Estimates, from a fitted model

Columns: ML-estimated band gap [eV]; ML-estimated bulk modulus [GPa]; ML-estimated modulus of rigidity [GPa]; ML-estimated linear thermal expansion coefficient [ppm/K]
Ba2W0.97S0.03O5 is 3.8, 86, 43.3, 12.1
Bi2Te2.22S0.78 is 0.25, 37.8, 19.0, 15.2
CaO7PtV2 is 1.7, 69, 33.4, 6.8
Lu2O9Sr3Te is 4.2, 146, 73, 8.9
Mg0.5Mn0.5Sc2O4 is 4.3, 174, 73, 7.3
Lu0.3Yb0.7VO4 is 3.7, 145, 56, 4.8
Bi7K3Se12 is 0.53, 30.9, 16.3, 21.0
CsPbP0.75As0.25S4 is 2.4, 17.7, 9.7, 23.8